According to ML-r2SCAN+U, Cs4Fe4Si7RuO24 (space group P1) has a mass density of 3.7 g/cm³.